Within ML-r2SCAN+rVV10 with HSE06 band edges, AgMg(110)/corundum-structured Ga2O3(01−12) is found to have an n-type Schottky barrier height of 0.68 eV.

Within ML-r2SCAN+rVV10 with HSE06 band edges, Cu(111) on Sr-ended SrZrO3(101) (orthorhombic perovskite structure) is found to have an n-type Schottky barrier height of 1.99 eV.

Within ML-r2SCAN+rVV10 with HSE06 band edges, Os(0001) on TiO2-ended SrTiO3(001) (cubic perovskite structure) is found to have an n-type Schottky barrier height of 0.44 eV.

NiAl(110)/ZnF2(110) was studied in ML-r2SCAN+rVV10 with HSE06 band edges, where its n-type Schottky barrier height equals 1.21 eV.